Properties predicted by machine learning for possibly hypothetical materials (not first-principles results)

* F-43m ZnSe(100) on Pm-3m LaAlO3(100), fit 3: ML-r2SCAN+rVV10 with HSE06 band edges valence-band offset (film minus the substrate) 1.97 eV
* tetragonal Sr3Ti2O7 (001)/trigonal BaZnO2 (01-12) stack: ML-r2SCAN+rVV10 with HSE06 band edges valence-band offset (film minus the substrate) 0.05 eV
* tetragonal PbTiO3 (100)/cubic GeTe (100) stack: ML-r2SCAN+rVV10 with HSE06 band edges valence-band offset (film minus the substrate) -2.22 eV
* trigonal MgCl2 (0001)/orthorhombic KAs (001) stack: ML-r2SCAN+rVV10 with HSE06 band edges valence-band offset (film minus the substrate) -6.32 eV
* orthorhombic CaNb2O4 (010)/rhombohedral AlF3 (0001) stack: ML-r2SCAN+rVV10 with HSE06 band edges valence-band offset (film minus the substrate) 7.04 eV
* cubic PtP2 (100)/hexagonal InGaO3 (11-20) stack: ML-r2SCAN+rVV10 with HSE06 band edges valence-band offset (film minus the substrate) 2.69 eV
* rhombohedral AlF3 (10-14)/rhombohedral SrZrN2 (10-14) stack, lattice match 2: ML-r2SCAN+rVV10 with HSE06 band edges valence-band offset (film minus the substrate) -6.69 eV
* I4/mmm Ba2PbO4(001) on R-3m NaInS2(10-14), fit 2: ML-r2SCAN+rVV10 with HSE06 band edges valence-band offset (film minus the substrate) -0.98 eV
* orthorhombic In4Te3 (100)/rhombohedral Al2O3 (01-12) stack: ML-r2SCAN+rVV10 with HSE06 band edges valence-band offset (film minus the substrate) 3.91 eV
* tetragonal CdZnTe2 (112) [zincblende (110)]/wurtzite-stannite Cu2ZnSiS4 (010) stack: ML-r2SCAN+rVV10 with HSE06 band edges valence-band offset (film minus the substrate) 0.42 eV
* P4/nmm BaHBr(001) on P63/mmc MoTe2(0001): ML-r2SCAN+rVV10 with HSE06 band edges valence-band offset (film minus the substrate) -1.26 eV
* cubic CaF2 (111)/trigonal Nd2O2Se (01-11) stack: ML-r2SCAN+rVV10 with HSE06 band edges (remark: 4f levels left out) valence-band offset (film minus the substrate) -4.83 eV